Properties predicted by machine learning

SnHfSi2Se6 (space group #163) was studied in ML-HSE06, where its estimated energy band gap equals 1.7 eV.
Within ML-r2SCANh, Ti2Cr4NiAg4W4S20 (space group C2/c) is found to have a static dielectric constant of 13.
Within ML-r2SCAN+rVV10 with HSE06 band edges, Cc Cu2SiS3(010) on Fm-3m Xe(100) is found to have a VBO (film − the substrate) of 2.1 eV.
Within ML-r2SCAN, a (1 0 0) slab of Al5Bi3S12 (space group #12) (from the bulk band edges) is found to have an ionization energy of 6.3 eV.
Within ML-r2SCAN, Fe4Zn42Sc3Sr2 (space group #194) is found to have a formation energy of -0.2 eV atom⁻¹.
A (0 0 1) slab of PrOCl (space group #129) was studied in ML-r2SCAN+rVV10 (remark: 4f levels left out), where its ionization energy equals 7.5 eV.
Within ML-r2SCAN, IrCu7Fe2O9 (space group #150) is found to have a formation energy of -0.9 eV atom⁻¹.
BiSc2S (space group #160) was studied in ML-PBEsol, where its estimated energy band gap equals 0.0 eV.
Within ML-r2SCAN, Ga4Pd2IrBa (space group #166) is found to have an estimated energy band gap of 0.0 eV.
Within an ML model of a dielectric-dependent hybrid with spin–orbit coupling, β-Al0.75Ga1.25O3/β-AlGaO3 on β-In0.25Ga1.75O3(−201) (remark: this method failed a lab check) is found to have a CBO (second layer − the first layer) of 0.2 eV.
amorphous Ge7Se52Te41 was studied in ML-r2SCAN with HSE06's shift (remark: a learned potential made the glass; this method failed a lab check), where its estimated Eg (Tauc) equals 0.8 eV.
Within ML-HSE06, Y6GaS4 (space group Cmcm) is found to have an estimated energy band gap of 0.0 eV.